Estimates from a network trained on simulations for materials that may not exist (not first-principles results):

We ran ML-r2SCAN with HSE06 band edges on Mg(Y) in cubic strontium yttrate (Fd-3m, no. 227) (remark: further charges may be stable) and found that its (0/-1) level relative to the valence band maximum is 1.2 eV.
We ran ML-r²SCAN on ScRh/InGaAs2 (110) and found that its specific interface energy γi is 0.4 J/m^2.
We ran ML-r²SCAN on monoclinic Na(Ti2H5O2N)(NO3) (Cc, no. 9) and found that its static k value is 16.
When crystalline WZrC2/ZrO2 is calculated with ML-r²SCAN (remark: a learned potential made the glass; this method failed a lab check), the effective work function is 3.9 eV.
We ran ML-r2SCAN+rVV10 on monoclinic C11H16N4O5 (P2_1, no. 4) and found that its hole effective mass is 11 mₑ.
When hexagonal AuNb3Te3 (P6_3/m, no. 176) is calculated with ML-r2SCAN+rVV10, the bulk elastic modulus is 71 GPa.
When monoclinic Ni5In5Pt2 (C2/m, no. 12) is calculated with ML-r²SCAN, the ΔHf is -0.2 eV atom⁻¹.
When monoclinic SrY2Ir2 (C2/c, no. 15) is calculated with ML-r²SCAN, the Drude plasma energy ħΩ_p is 2.2 eV.
When monoclinic Y3Cu2Al4 (P2_1/m, no. 11) is calculated with ML-r²SCAN, the elastic shear modulus is 49 GPa.
When orthorhombic Al2OSe2 (Pnma, no. 62) (temperature: 300) is calculated with ML-r²SCAN, the average LTC at room temperature excluding isotope scattering, from r2SCAN Boltzmann transport calculations is 8 W/m·K.
When monoclinic Zr6C2ON2 (C2/m, no. 12) is calculated with ML-r²SCAN, the estimated band gap is 0.0 eV.
When the (10-13) surface plane of hexagonal lithium hydride (P6_3/mmc, no. 194) (from the bulk band edges) is calculated with ML-HSE06, the valence band maximum below the vacuum level is 5.3 eV.
When a GeS (100)/hexagonal GaN (10-10) junction is calculated with ML-r2SCAN+rVV10 with HSE06 band edges, the valence band offset (film relative to the substrate) is 1.4 eV.
When orthorhombic Na2Mg2Al2BAsO10 (Pbam, no. 55) is calculated with ML-HSE06, the electronic contribution to the dielectric constant is 2.8.
We ran ML-r²SCAN on the (010) surface plane of monoclinic MgCoSn4 (Pm, no. 6) and found that its electron work function is 4.1 eV.
When the junction between β-Ga1.25Al0.75O3 and β-Ga1.75In0.25O3, pseudomorphic on β-Al0.5In0.25Ga1.25O3(−201) is calculated with an ML model of a dielectric-dependent hybrid + SOC (remark: this method failed a lab check), the valence band offset (first layer relative to the second layer) is -0.2 eV.
We ran ML-r²SCAN on the (010) surface plane of orthorhombic RbNbO2F2 (Pbcm, no. 57) and found that its valence band maximum below the vacuum level is 4.6 eV.
We ran ML-r2SCAN+rVV10 on amorphous Sb8Te63S29 (remark: a learned potential made the glass) and found that its modulus of elasticity is 19 GPa.
We ran ML-HSE06 + SOC on the junction between Sn0.125Ge0.875 and Zn0.625Hg0.375S, pseudomorphic on Ge(110) (remark: this method failed a lab check) and found that its valence band offset (first layer relative to the second layer) is 1.8 eV.
We ran ML-r²SCAN on the (11-1) surface plane of monoclinic CZrO (P2_1/c, no. 14) and found that its surface energy γ is 1.2 J/m^2.
When Cl(O) in monoclinic lutetium orthoniobate (P2/c, no. 13) (in the growth that favours it most) is calculated with ML-r2SCAN with HSE06 band edges (remark: further charges may be stable), the defect formation energy at mid-gap is 1.2 eV.
We ran ML-r2SCAN+rVV10 on the (10-4) surface plane of monoclinic XeTe2O2F10 (P2_1/c, no. 14) and found that its valence band maximum below the vacuum level is 9.0 eV.
We ran ML-HSE06 on v(Ag) in triclinic SrAgW2O8 (P-1, no. 2) (remark: further charges may be stable) and found that its (+1/0) level relative to the valence band maximum is 0.4 eV.
When tetragonal TlSbN2 (P4mm, no. 99) is calculated with ML-r2SCAN+rVV10, the bulk elastic modulus is 44 GPa.